Surrogate-model predictions

We ran surrogate HSE06 on the 1NN complex of one Ge atom in place of a host Si atom with a single Na atom replacing Si in α-quartz SiO2 (space group P3221) and found that its pair binding energy (Ge_Si(0) + Na_Si(-2) → Ge_Si–Na_Si(-2)) is 0.23 eV.